Machine-learning estimates, not calculations

| crystal | symmetry | system | functional | remark | result |
|---|---|---|---|---|---|
| cubic diamond (C) | - | pair made of a vacancy and vanadium on a lattice site | ML-DFT-HSE06 | - | binding energy of the complex for vanadium_C⁰ + V_C⁻¹ -> (vanadium_C–V_C)⁻¹ (isolated defects minus complex) 8.31 eV |
| β-Ga2O3 | - | Ta_Ga bound to a nearest-neighbour Ga vacancy in the -1 charge state | estimated r2SCAN | - | migration energy 2.66 eV |
| 4H-SiC | - | Sc_Si substitutional defect and O at an interstitial site on neighbouring sites | ML-HSE06 | shallow levels aren't counted | 0/-1 level, VBM-referenced 1.07 eV |
| monoclinic HfO2 | P21/c | Se at a site normally held by O as a nearest neighbour of a single Mg atom replacing Hf | estimated HSE06 | shallow levels aren't counted | transition level above valence band (+2/0) 2.1 eV |
| fluorite CaF2 | - | Mo_Ca-Be_i pair | ML-HSE06 | shallow levels aren't counted | ε(+3/+2) above the valence band maximum 4.84 eV |
| cuprite Cu2O | - | C on O's site next to interstitial Na | ML-HSE06 | - | fixed-charge binding energy for C_O(0) + Na_i(+1) → C_O–Na_i(+1) 0.27 eV |
| monoclinic ZrO2 | - | complex of substitutional Al on the Zr sublattice and a Li_Zr substitution | surrogate HSE06 | shallow levels aren't counted | transition level for 0/-1 relative to the VBM 1.2 eV |
| BeO | - | Cl_O + V_O complex [+1], wurtzite | ML-estimated r2SCAN | - | migration energy 5.02 eV |
| wurtzite AlN | - | As on N's site next to C on Al's site | ML-estimated HSE06 | shallow levels aren't counted | position of the 0/-1 level above the VBM 4.01 eV |
| hexagonal La2O3 | - | nearest-neighbor pair of an oxygen atom at an interstitial site and sodium substituting for lanthanum | ML-estimated HSE06 | - | binding energy (positive if they attract) (Na_La(0) + O_i(0) → Na_La–O_i(0)) 0.94 eV |
| zinc-blende AlAs | - | W on Al's site next to a vacancy of As | ML-estimated HSE06 | shallow levels aren't counted | ε(0/-1) referenced to the valence band edge 1.6 eV |
| zircon, ZrSiO4 | - | S on interstitial sites, q = 0 | ML-predicted HSE06 | - | energy barrier for diffusion (excluding formation) 0.58 eV |
| NiSi | Pnma | vacancy-mediated P diffusion, orthorhombic, on Ni's site, paired with a vacancy of Ni | ML-r2SCAN | - | migration enthalpy 2.17 eV |
| alpha-GaN | - | complex of a vacancy on the gallium site and a nitrogen interstitial | ML-predicted HSE06 | shallow levels aren't counted | distance of the -1/-2 level below the conduction band 0.57 eV |
| antiferrodistortive SrTiO3 | - | N_O substitutional defect paired with Sc substituting for Ti at nearest-neighbour distance | ML-predicted HSE06 | - | Fermi-level-dependent binding energy at the host's own trapped hole's level 0.35 eV |
| Ag | - | Sn_Ag + V_Ag complex, fcc | ML-estimated r2SCAN | - | rate-limiting migration barrier 0.61 eV |